Estimated by a model fitted to DFT

CuAu-I ordered GaInAs$_{2}$, Fe–Ni complex (FeGa–NiGa), compositionally ordered alloy
functional: ML-predicted HSE
binding energy (positive if bound) for E$_{F}$ at the CBM: -0.25 eV

germanium, Bi–Te complex (BiGe–TeGe)
functional: ML-predicted HSE
remark: shallow levels aren't counted
(+3/+1) charge transition level above the VBM: 0.24 eV

rutile germanium dioxide, Fe–vacancy complex (FeGe–VGe)
functional: ML-predicted HSE
remark: shallow levels aren't counted
(-1/-2) charge transition level below the CBM: 1.97 eV

gallium arsenide, interstitial Cu (Cu$_{\mathrm{i}}$) diffusion, q=+2
functional: estimated HSE
migration barrier: 0.38 eV